Values estimated by a neural network for real and hypothetical materials (not first-principles results).

tetragonal Pd$_{6}$SiSb (No. 123)
functional: ML-r2SCAN
real dielectric function ε$_{1}$(633 nm): -2.9

orthorhombic CaSi$_{2}$O$_{5}$ (No. 55), hydrogen interstitial defect, in the growth that favours it most
functional: ML-r2SCAN with HSE06 band edges
remark: further charges may be stable
defect formation energy of the -1 charge state for E$_{F}$ at the valence band edge: 7.38 eV

orthorhombic Gd$_{2}$ScGe$_{2}$Ru (No. 25)
functional: ML-r2SCAN
transport spin polarisation: 12 %

rhombohedral Zn$_{3}$InAlO$_{6}$ (zinc indium aluminum oxide) (No. 160), copper-for-zinc substitution
functional: ML-HSE06
remark: further charges may be stable
transition level ε(+1/0) measured down from the CBM: 2.64 eV